Machine-learning estimates, not calculations

ML-HSE06 gives a defect pair of an indium dopant on a carbon site and an indium dopant on a carbon site (In_C–In_C) in 3C-SiC (F4̄3m) (remark: shallow levels aren't counted) a charge-state transition level (+1/+2) under the CBM of 1.52 eV.

surrogate HSE06 predicts that a defect pair of an oxygen interstitial and an interstitial nickel atom (Oᵢ–Niᵢ) in monoclinic HfO₂ (P2₁/c) has an E_bind (energy cost of separating the pair) for neutral pair from neutral constituents of 2.23 eV.

ML-HSE06 gives C on Ga's site next to interstitial Cu in wurtzite GaN (P63mc) an E_bind (energy cost of separating the pair) for C_Ga⁺¹ + Cuᵢ⁺¹ ⇌ (C_Ga-Cuᵢ)⁺² of 0.85 eV.

surrogate HSE06 gives a defect pair of an interstitial beryllium atom and a carbon dopant on a zirconium site (Beᵢ–C_Zr) in monoclinic ZrO₂ (P2₁/c) an E_bind (energy cost of separating the pair) for C_Zr⁻² + Beᵢ⁺² ⇌ (C_Zr-Beᵢ)⁰ of 3.16 eV.